Estimates from a network trained on simulations for real and hypothetical materials (not calculations)

CaCuSe3Y [Cmcm, no. 63], calcium–copper anti-site defect pair, charge: 0; ML-r2SCAN+rVV10; site-exchange energy for two neighboring atoms 3.16 eV
Y3SiC [Cmcm], C and Y on each other's sites, charge: 0; ML-r²SCAN; site-exchange energy for two neighboring atoms 7.56 eV
Cs2BeS2 [Ibam], Be and Cs on each other's sites, charge: 0; ML-r2SCAN+rVV10; site-exchange energy for two neighboring atoms 3.97 eV
germanium monotelluride [R3m, no. 160], germanium–tellurium anti-site defect pair, charge: 0; ML-r2SCAN+rVV10; site-exchange energy for two neighboring atoms 1.37 eV
V3Pd [Pm-3n], Pd and V on each other's sites, charge: 0; ML-r²SCAN; site-exchange energy for two neighboring atoms 0.41 eV
CuRh4Sb3Se2 [P-4m2, no. 115], copper–rhodium anti-site defect pair, charge: 0; ML-r²SCAN; site-exchange energy for two neighboring atoms 0.32 eV
Nb2S4Ti [C2/m, no. 12], niobium–titanium anti-site defect pair, charge: 0; ML-r²SCAN; site-exchange energy for two neighboring atoms 0.84 eV
AlNaTe2 [I-42d, no. 122], sodium–aluminum anti-site defect pair, charge: 0; ML-r2SCAN+rVV10; site-exchange energy for two neighboring atoms 1.94 eV
Ba6O8Sn [Fm-3m, no. 225], barium–tin anti-site defect pair, charge: 0; ML-r²SCAN; site-exchange energy for two neighboring atoms 2.37 eV
Co2Pd2Rh8Sr3 [R-3m, no. 166], rhodium–palladium anti-site defect pair, charge: 0; ML-r²SCAN; site-exchange energy for two neighboring atoms -0.06 eV
In11Rh2 [I-43m, no. 217], rhodium–indium anti-site defect pair, charge: 0; ML-r²SCAN; site-exchange energy for two neighboring atoms 1.82 eV
C4Hf6Sn [Cmcm, no. 63], tin–hafnium anti-site defect pair, charge: 0; ML-r²SCAN; site-exchange energy for two neighboring atoms 5.09 eV
MgO4SiZn [Imma, no. 74], magnesium–oxygen anti-site defect pair, charge: 0; ML-r²SCAN; site-exchange energy for two neighboring atoms 10.41 eV
LuFe2GaGe [I4mm], Lu and Ge on each other's sites, charge: 0; ML-r²SCAN; site-exchange energy for two neighboring atoms 3.41 eV
CuLiMn3Te4 [Pna2_1, no. 33], copper–lithium anti-site defect pair, charge: 0; ML-r2SCAN+rVV10; site-exchange energy for two neighboring atoms 0.11 eV
Au3InSr2 [Fmmm, no. 69], gold–indium anti-site defect pair, charge: 0; ML-r²SCAN; site-exchange energy for two neighboring atoms 0.14 eV
C5Hf3Zn3 [P6_3/mmc, no. 194], zinc–hafnium anti-site defect pair, charge: 0; ML-r²SCAN; site-exchange energy for two neighboring atoms 3.34 eV
Si2Ge2Bi3 [Cm], Bi and Ge on each other's sites, charge: 0; ML-r2SCAN+rVV10; site-exchange energy for two neighboring atoms 0.00 eV
PSr2 [I4/mmm, no. 139], phosphorus–strontium anti-site defect pair, charge: 0; ML-r2SCAN+rVV10; site-exchange energy for two neighboring atoms 4.20 eV
As15Mo2TaTi6 [P-42m, no. 111], arsenic–molybdenum anti-site defect pair, charge: 0; ML-r2SCAN+rVV10; site-exchange energy for two neighboring atoms 2.73 eV
As6P3Se2S [C2/m], S and Se on each other's sites, charge: 0; ML-r²SCAN; site-exchange energy for two neighboring atoms -0.13 eV
Y5Bi3 [Pnma], Bi and Y on each other's sites, charge: 0; ML-r²SCAN; site-exchange energy for two neighboring atoms 3.48 eV
Mn2Al3Ga3 [P21/c], Al and Ga on each other's sites, charge: 0; ML-r²SCAN; site-exchange energy for two neighboring atoms 0.04 eV
Ge6Mg7Mn4 [C2/m, no. 12], manganese–magnesium anti-site defect pair, charge: 0; ML-r²SCAN; site-exchange energy for two neighboring atoms 0.52 eV
As2RaTh [R-3m, no. 166], arsenic–thorium anti-site defect pair, charge: 0; ML-r2SCAN+rVV10; site-exchange energy for two neighboring atoms 6.91 eV
CrNb3O6 [P6_322, no. 182], chromium–niobium anti-site defect pair, charge: 0; ML-r²SCAN; site-exchange energy for two neighboring atoms 2.28 eV
O6SiSr2Ti [P2_1, no. 4], titanium–silicon anti-site defect pair, charge: 0; ML-r²SCAN; site-exchange energy for two neighboring atoms 0.63 eV
CaGeSe2 [Pm, no. 6], germanium–calcium anti-site defect pair, charge: 0; ML-r2SCAN+rVV10; site-exchange energy for two neighboring atoms 0.37 eV
InLa3S6 [R-3, no. 148], indium–lanthanum anti-site defect pair, charge: 0; ML-r2SCAN+rVV10; site-exchange energy for two neighboring atoms 1.05 eV
MoWB [Pnma], W and Mo on each other's sites, charge: 0; ML-r²SCAN; site-exchange energy for two neighboring atoms 0.15 eV
Gd2Sn2O7 [Fd-3m], Gd and Sn on each other's sites, charge: 0; ML-r²SCAN; site-exchange energy for two neighboring atoms 3.14 eV
AsCu2In4S4Si [C2, no. 5], arsenic–sulfur anti-site defect pair, charge: 0; ML-r²SCAN; site-exchange energy for two neighboring atoms 0.08 eV